Compound  Space group  Case  Method  Remark  Donor level (0/+1) above E_v [eV]
Rb₂AgNbS₄  Fddd, orthorhombic  missing S atom (v_S)  ML-DD-RSH-CAM  further charges may be stable  1.7
AgCd₂GaS₄  I4̄2m, tetragonal  antisite Cd on the Ag sublattice (Cd_Ag)  ML-HSE06  further charges may be stable  2.1
PbTiO₃  I4/m, tetragonal  Ru-for-Pb substitution (Ru_Pb)  ML-HSE06  further charges may be stable  1.9
Ca₆HfO₈  Fm3̄m, cubic  Pt-for-Hf substitution (Pt_Hf)  ML-HSE06  further charges may be stable  0.8
Hf₃ZrO₈  P1, triclinic  Br-for-O substitution (Br_O)  ML-HSE06  further charges may be stable  5.0
BaSiO₃  P4mm, tetragonal  antisite Ba on the Si sublattice (Ba_Si)  ML-r2SCAN with HSE06 band edges  further charges may be stable  0.8
YZrONS  P3̄m1, trigonal  W-for-S substitution (W_S)  ML-DD-RSH-CAM  further charges may be stable  2.1
KTcO₄  I4₁/a, tetragonal  Nb-for-Tc substitution (Nb_Tc)  ML-DD-RSH-CAM  further charges may be stable  4.0
ScAlF₆  R3̄, rhombohedral  Hf-for-Sc substitution (Hf_Sc)  ML-DD-RSH-CAM  further charges may be stable  9.0
SrLaMgTaO₆  Pc, monoclinic  Zr-for-La substitution (Zr_La)  ML-r2SCAN with HSE06 band edges  further charges may be stable  4.8
K₅Ti₃ON₅  Ima2, orthorhombic  W-for-Ti substitution (W_Ti)  ML-DD-RSH-CAM  further charges may be stable  3.1
EuTa₇O₁₉  P6̄c2, hexagonal  missing Eu atom (v_Eu)  ML-HSE06  further charges may be stable  1.0
Ba2MgBiSb  Cmc21  W on Sb's site  ML-HSE06  further charges may be stable  0.3
AgSnO(AsO4)  C2/c  Cl on O's site  ML-DD-RSH-CAM  further charges may be stable  3.3
BeZnGe₂As₄  I4̄, tetragonal  Al-for-Zn substitution (Al_Zn)  ML-r2SCAN with HSE06 band edges  further charges may be stable  1.3
ZnHf(SO4)3  P-1  Cu on O's site  ML-r2SCAN with HSE06 band edges  further charges may be stable  3.4